# Surrogate-model predictions for possibly hypothetical materials (not calculations)

Crystal & Symmetry & Theory & Remark & Result \\
\hline
Sr2Ca3CoSi2Rh & P-4m2 & ML-r²SCAN+rVV10 & - & bulk modulus K 39.1 GPa \\
Al(110)–monolayer WSSe (S side down) interface & - & ML-r²SCAN+rVV10 with HSE06 band edges & this method failed a lab check & electron injection barrier 0.31 eV \\
tetragonal Sr$_2$La$_3$Ni$_4$AsP$_4$ & #123 & ML-r²SCAN+rVV10 & without LO-TO splitting & maximum zone-center phonon frequency (no LO-TO splitting) 331 1/cm \\
Nd(0001) deposited on TiS$_2$(0001) & - & ML-r²SCAN+rVV10 & this method failed a lab check & work of separation 2.79 J/m2 \\